Surrogate-model predictions

Compound, Space group, System, Theory, Remark, Result
h-BN, P63/mmc, substitutional Si on the B site and the P_B substitutional defect side by side, ML-estimated HSE06, shallow levels aren't counted, transition level above valence band (+2/+1) 1.78 eV
w-AlN, -, N on Al's site next to Si on N's site, surrogate HSE06, shallow levels aren't counted, ε(+2/+1) referenced to the valence band edge 1.77 eV
periclase (MgO), -, Sb atom occupying a Mg site beside a N_O substitution, ML-predicted HSE06, shallow levels aren't counted, "0/-1 level, VBM-referenced 6.09 eV"
monoclinic HfO2, -, first-neighbour pair formed by the O_i defect and the P-on-O substitution, ML-HSE06, shallow levels aren't counted, transition level above valence band (+5/+3) 1.44 eV
zinc-blende SiC, -, Ag_C-Cl_C complex, ML-HSE06, shallow levels aren't counted, (+2/+1) level measured from the valence band maximum 0.81 eV
monoclinic Ga2O3, -, substitutional Fe on the Ga site immediately neighbouring P at a site normally held by Ga, estimated HSE06, shallow levels aren't counted, E(+1/-1) − E_VBM 4.1 eV
α-quartz SiO2, -, vacancy of O next to interstitial H, surrogate HSE06, shallow levels aren't counted, +1/0 ionization level above the VBM 5.48 eV
wurtzite ZnO, -, Te on the O sublattice with C at an interstitial site as its nearest neighbour, ML-estimated HSE06, shallow levels aren't counted, energy of the +2/+1 transition above the valence band top 1.22 eV
HfZrO4, Pc, "W substituting for Zr next to the Fe-on-Hf substitution, an ordered alloy", ML-predicted HSE06, shallow levels aren't counted, "-5/-6 level, VBM-referenced 5.53 eV"
"crystalline InGaZnO4, with Ga and Zn ordered in rows", -, complex of a Cd atom occupying an In site and Mg in place of one Zn atom, ML-HSE06, shallow levels aren't counted, transition level above valence band (0/-1) 0.59 eV
hexagonal La2O3, -, nearest-neighbour pair of the Hf-on-La substitution and Ga at a site normally held by La, ML-HSE06, shallow levels aren't counted, ε(-1/-3) above the valence band maximum 4.98 eV
germanium, -, nearest-neighbour configuration of an interstitial Fe atom and the Sb_Ge substitutional defect, ML-predicted HSE06, shallow levels aren't counted, ε(+2/+1) above the valence band maximum 0.18 eV
rhombohedral LaAlO3, -, vacant La site as a nearest neighbour of Ti on the Al sublattice, surrogate HSE06, shallow levels aren't counted, thermodynamic -1/-2 level above the valence band 0.62 eV
zinc-blende GaAs, -, nearest-neighbour configuration of substitutional Se on the As site and Sn occupying one Ga site, estimated HSE06, shallow levels aren't counted, ε(+2/0) above the valence band maximum 1.03 eV
zinc-blende GaSb, F-43m, O on the Sb site beside N replacing a Sb atom, ML-HSE06, shallow levels aren't counted, ε(+1/0) referenced to the valence band edge 0.34 eV
rutile TiO2, -, Lu on Ti's site next to Y on Ti's site, surrogate HSE06, shallow levels aren't counted, location of ε(0/-2) above the valence band edge 0.6 eV
bixbyite In2O3, -, complex of one F atom in an interstitial position and Be substituting for In at nearest-neighbour separation, ML-predicted HSE06, shallow levels aren't counted, position of the 0/-1 level above the VBM 1.37 eV
Si2N2O, Cmc21, tungsten atom occupying a silicon site beside a calcium atom occupying a silicon site, estimated HSE06, shallow levels aren't counted, transition level above valence band (-2/-3) 6.58 eV
Si, -, complex of an aluminum substitutional and vanadium at an interstitial site, ML-estimated hybrid DFT (HSE06), shallow levels aren't counted, charge-state transition level (2+/+) referenced to the VBM 0.02 eV
CuAu-I ordered InGaAs2, -, "Si_As substitutional defect adjacent to substitutional Be on the Ga site, an ordered alloy", ML-predicted HSE06, shallow levels aren't counted, location of ε(-1/-2) above the valence band edge 0.35 eV
hexagonal GaN, -, complex of Mg replacing a Ga atom and Ni in place of one Ga atom, estimated HSE06, shallow levels aren't counted, 0/-1 level relative to the VBM 0.6 eV
cubic BAs, F-43m, Ca_B-Mn_i complex, ML-HSE06, shallow levels aren't counted, 0/-1 thermodynamic level (from VBM) 1.83 eV
rutile SnO2, P42/mnm, "Lu on Sn's site next to interstitial vanadium (V, which isn't a vacancy)", estimated DFT-HSE06, shallow levels aren't counted, (2+/+) level relative to the valence band maximum 2.43 eV
bulk 2H-WSe2, -, Mn interstitial next to interstitial Ni, ML-estimated HSE06, shallow levels aren't counted, transition level above valence band (+1/0) 1.21 eV